Estimated by a model fitted to DFT

surrogate r²SCAN+rVV10 run on Pnma IrGe(001) on Pm-3m TbMg(100) finished: work of separation W_sep = 3.6 J m-2
surrogate r²SCAN+rVV10 run on Na(110) on top of MoO₂(100) (tugarinovite type) (remark: this method has passed no lab check, and failed one on pairs that react) finished: work of separation W_sep = 1.35 J m-2
surrogate r²SCAN+rVV10 run on hexagonal MnAs(10-10) with a body-centered cubic Nb(110) overlayer finished: work of separation W_sep = 2.85 J m-2
surrogate r²SCAN+rVV10 run on hexagonal WN(10-10) with a tetragonal NbP(103) overlayer finished: work of separation W_sep = 1.21 J m-2
surrogate r²SCAN+rVV10 run on cubic CdSe(100) with an orthorhombic K₂PtS₂(011) overlayer finished: work of separation W_sep = 0.69 J m-2
surrogate r²SCAN+rVV10 run on fcc Cu(110) with a NaCl-type PaAs(100) overlayer finished: work of separation W_sep = 2.19 J m-2
surrogate r²SCAN+rVV10 run on tetragonal HfH₂(101) with a tetragonal Nb₂₁S₈(100) overlayer finished: work of separation W_sep = 2.62 J m-2
surrogate r²SCAN+rVV10 run on R-3 Mo3Te4(10-11) on Pnma NiSi(001) finished: work of separation W_sep = 1.35 J m-2
surrogate r²SCAN+rVV10 run on Os(0001) on top of LaOCl(001) (matlockite type) (remark: this method failed a lab check: a work of adhesion's change between two substrates) finished: work of separation W_sep = 0.67 J m-2
surrogate r²SCAN+rVV10 run on Pm-3m Fe4N(111) on Pm-3m Cu3Au(111) finished: work of separation W_sep = 3.63 J m-2
surrogate r²SCAN+rVV10 run on rhombohedral Ga₂O₃(01-12) with a CsCl-type YAg(110) overlayer (remark: this method failed a lab check: work of separation) finished: work of separation W_sep = 2.72 J m-2
surrogate r²SCAN+rVV10 run on orthorhombic YCuS₂(001) with a body-centered cubic W(110) overlayer (remark: this method failed a lab check: work of separation) finished: work of separation W_sep = 1.73 J m-2
surrogate r²SCAN+rVV10 run on inverse perovskite Ti₃AlN(110) with a cubic SrHg(110) overlayer finished: work of separation W_sep = 2.24 J m-2
surrogate r²SCAN+rVV10 run on cubic InAs(111)A with a tetragonal TlInTe₂(100) overlayer finished: work of separation W_sep = 0.67 J m-2
surrogate r²SCAN+rVV10 run on Pm-3n Nb3Te(110) on C2/c Cu6Sn5(001) finished: work of separation W_sep = 3.86 J m-2
surrogate r²SCAN+rVV10 run on orthorhombic ZrGe₂(010) with a rhombohedral PdCoO₂(01-15) overlayer finished: work of separation W_sep = 3.5 J m-2
surrogate r²SCAN+rVV10 run on Fm-3m Al(100) on Fm-3m KF(100) (remark: this method failed a lab check: work of separation) finished: work of separation W_sep = 0.35 J m-2
surrogate r²SCAN+rVV10 run on pyrite CuS₂(100) with a body-centered cubic V(110) overlayer finished: work of separation W_sep = 5.01 J m-2
surrogate r²SCAN+rVV10 run on Ca(111) on top of LiYF₄(101) (scheelite type) (remark: this method failed a lab check: a work of adhesion's change between two substrates) finished: work of separation W_sep = 0.61 J m-2
surrogate r²SCAN+rVV10 run on orthorhombic CsO(011) with a trigonal La₂O₂S(0001) overlayer finished: work of separation W_sep = 0.18 J m-2
surrogate r²SCAN+rVV10 run on Sb(0001) on top of V₂C(111) (ζ-Fe2N type) (remark: this method has passed no lab check, and failed one on pairs that react) finished: work of separation W_sep = 1.9 J m-2
surrogate r²SCAN+rVV10 run on β-DyH₂(110) with a 3C-Ag(111) overlayer finished: work of separation W_sep = 1.56 J m-2
surrogate r²SCAN+rVV10 run on P63/mmc Er(0001) on P63/mmc CaIn2P2(0001) (remark: this method failed a lab check: work of separation) finished: work of separation W_sep = 2.45 J m-2
surrogate r²SCAN+rVV10 run on tetragonal TeO₂(100) with a tetragonal Pt₂Si(101) overlayer (remark: this method failed a lab check: work of separation) finished: work of separation W_sep = 0.58 J m-2